# Predictions of a model fitted to DFT for materials that may not exist

Sr2Cu6GaAl (space group R-3m, no. 166); ML-r²SCAN; ħω_p: 3.8 eV
Al2Fe14Ni5Ir3 (space group P4/mmm, no. 123); ML-r²SCAN; ħω_p: 4.0 eV